In place of calculations or measurements, all entries below give a machine-learned model's estimate of what the named method would yield. Some random noise has been added.

According to ML-estimated HSE06, the incremental binding energy (separate cluster and interstitial minus the combined complex, all neutral) for the complex formed when the Fe interstitial joins the ZnV cluster in Si (Fd-3m) equals 2.68 eV.
The ML-estimated HSE06 data give the neutral-pair binding energy (positive when the pair is more stable than its separate neutral parts) for the first-neighbour pair formed by the B-on-Si substitution and Al occupying one Si site in SiGe, ordered as zinc blende (the real alloy is random) as 0.21 eV.
Result for a monovacancy with two Ga and one Sn substituted in its first shell in Si (Fd-3m) (remark: all defects neutral), ML-estimated HSE06 level, total binding energy: about 3.81 eV.
Density functional theory with ML-estimated HSE06 puts the binding energy of the added interstitial for the defect in Ge made by adding one Au atom in an interstitial position to a complex of one vacancy and one B on adjoining lattice sites (remark: all defects neutral) at about 5.1 eV.
With exchange and correlation described by ML-estimated HSE06, the pairing energy (isolated neutral defects minus neutral pair, positive if bound) for the nearest-neighbour configuration of Cl at an interstitial site and substitutional Si in Ge (Fd-3m) is 0.4 eV.
The table lists the ML-estimated HSE06 binding energy (cost of moving the two defects far apart, all species neutral) for a pair of adjacent defects in SiGe, ordered as zinc blende (the real alloy is random) comprising substitutional vanadium on the Ge site and the Li interstitial as about 0.9 eV.
This section concerns the nearest-neighbour pair of Nb on the Ge sublattice and one Ba atom in place of a host Si atom in SiGe, ordered as zinc blende (the real alloy is random), whose pair binding energy (energy of the isolated neutral defects minus that of the neutral pair) in ML-estimated HSE06 is about 3.27 eV.
In the case of Ni at a site normally held by Ge directly beside a vacancy left by a missing Ge atom in SiGe, ordered as zinc blende (the real alloy is random), the neutral-pair binding energy from ML-estimated HSE06 is -0.4 eV.
The pair binding energy (neutral charge states, negative if unbound) for substitutional Br on the Si site directly beside Be substituting for Ge in SiGe, ordered as zinc blende (the real alloy is random), according to ML-estimated HSE06, is about 2.42 eV.
For a system consisting of the nearest-neighbour pair of Zn occupying one Ge site and interstitial Fe in SiGe, ordered as zinc blende (the real alloy is random), the ML-estimated HSE06 defect binding energy (pair and separate parts all uncharged, positive means bound) is about 1.9 eV.
The association energy (energy released on pairing, with all species neutral) obtained with ML-estimated HSE06 for Mn at an interstitial site next to the Ta_Ge substitutional defect in Ge (Fd-3m) is about 2.3 eV.
Question: For the 1NN complex of the Ga-on-Ge substitution with Sn on the Ge sublattice in SiGe (F-43m), what is the pairing energy (isolated neutral defects minus neutral pair, positive if bound) in ML-estimated HSE06? Answer: about 0.4 eV.
Entry for a vacancy left by a missing Si atom adjacent to Co occupying one Si site in SiGe: ML-estimated HSE06 pair binding energy (neutral charge states, negative if unbound) = about 0.5 eV.
